# Surrogate-model predictions for real and hypothetical materials (not simulated directly)

[ML-r2SCAN with HSE06's shift] 78.2SiO2–14.9B2O3–6.9GeO2 glass (mol%) (remark: a learned potential made the glass; this method failed a lab check): estimated Tauc gap = 7.0 eV
[ML-r2SCAN with HSE06's shift] amorphous Al79Ta14Y7 oxide (remark: a learned potential made the glass; this method failed a lab check): estimated Tauc gap = 5.2 eV
[ML-r2SCAN with HSE06's shift] 56.2B2O3–43.8SiO2 glass (mol%) (remark: a learned potential made the glass; this method failed a lab check): estimated Tauc gap = 8.1 eV
[ML-r2SCAN with HSE06's shift] Ge4Te88Se8 glass (remark: a learned potential made the glass; this method failed a lab check): estimated Tauc gap = 0.5 eV